Surrogate-model predictions for real and hypothetical materials.

Calculations on Cl migration by the vacancy mechanism in C7H12Cl6N6O6 (C2) (charge: 2, path: the easiest) with ML-HSE06 on a learned potential's paths yield a diffusion barrier of 0.8 eV.
With ML-HSE06+SOC, we obtain for the junction between Si₀.₉₆₈₇₅Ge₀.₀₃₁₂₅ and Si on Si₀.₂₅Ge₀.₇₅(001) (remark: this method failed a lab check) a VBO (first layer − the second layer) of 0.0 eV.
Calculations on the (111) face of Pd₇Te (Fm3̄m) with ML-r2SCAN+rVV10 yield a surface energy γ of 1.5 J/m^2.
Calculations on KLi₄NbO₅ (P1̄) with ML-r2SCAN yield an ε_elec from r2SCAN of 3.2.
With ML-r2SCAN+rVV10, we obtain for MgAl₂O₄ (100) on top of GaP (110) (remark: this method failed a lab check) a work of separation of 1.8 J/m^2.
Calculations on AtCl (Pnma) with ML-HSE06+D3 yield an enthalpy of formation of -0.2 eV atom⁻¹.
Calculations on the Al₃Sc (111)/FeB-structured TiB (210) interface with ML-r2SCAN+rVV10 (remark: this method failed a lab check) yield a work of separation of 3.1 J/m^2.
Calculations on amorphous Mg58As42 oxide with an ML model of a learned potential yield a density of 3.5 g/cm3.
Calculations on melt-quenched amorphous Ti–Ge–Al–O (21.7 at.% Ti, 9.1 at.% Ge, 3 at.% Al and 66.2 at.% O) with ML-r2SCAN with HSE06's shift (remark: a learned potential made the glass; this method failed a lab check) yield an estimated Tauc optical gap of 4.2 eV.
Calculations on a-ZrO₂ with a crystalline Sr₃Lu metal gate, interfacial oxygen 4.5 nm⁻² with ML-r2SCAN (remark: a learned potential made the glass; this method failed a lab check) yield an effective metal work function of 3.5 eV.
With ML-r2SCAN+rVV10, we obtain for melt-quenched amorphous Y–Si–Ca–O–N (17.8 at.% Y, 15.1 at.% Si, 11.6 at.% Ca, 29.4 at.% O and 26.1 at.% N) (remark: a learned potential made the glass) a formation energy per atom (E_form) of -2.5 eV atom⁻¹.
Calculations on Ge₈Te₇O (R3m) with ML-HSE06 with spin-orbit coupling where it matters, averaged at 300 K, over all directions yield an average effective mass of holes with the HSE06 hybrid functional of 0.22 m₀.
Calculations on a-HfO₂ with a crystalline AlNb metal gate, interfacial oxygen 4.5 nm⁻² with ML-r2SCAN (remark: a learned potential made the glass) yield an unrelaxed work of separation of 2.9 J/m^2.
With ML-r2SCAN, we obtain for a-HfO₂ with a largely disordered HfW metal gate (remark: a learned potential made the glass) an unrelaxed work of separation of 4.1 J/m^2.
Calculations on an IrGe (001)/Bi₂Al₄O₉ (100) stack with ML-r2SCAN+rVV10 with HSE06 band edges (remark: this method failed a lab check) yield an electron injection barrier of 1.5 eV.
Calculations on the (112) surface of CoAuTi2 (P4/mmm) with ML-r2SCAN yield a surface energy γ of 1.9 J/m^2.